Surrogate-model predictions

Compound; Theory; Remark; Separation work [J m-2]
P6/mmm MgB2(10-11) on Cmcm ZrSi2(001); surrogate r2SCAN+rVV10; -; 2.29
Pmmn TaNi3(001) on P63/mmc Cr2AlC(0001); surrogate r2SCAN+rVV10; -; 5.31
Ag(100) deposited on PtGeSe(100); surrogate r2SCAN+rVV10; this method failed a lab check: work of separation; 1.61
YSe(100) deposited on LaZn(110); surrogate r2SCAN+rVV10; -; 1.08
P42/mnm CrO2(101) on P4/mmm CuAu(101); surrogate r2SCAN+rVV10; -; 1.6
PtGe₂(010) deposited on KBr(100); surrogate r2SCAN+rVV10; this method failed a lab check: work of separation; 0.29
NdSb(100) deposited on Ag₂SiO₃(001); surrogate r2SCAN+rVV10; this method failed a lab check: work of separation; 1.97
La₁₀Si₈O₃(101̄0) deposited on YAg(100); surrogate r2SCAN+rVV10; -; 1.92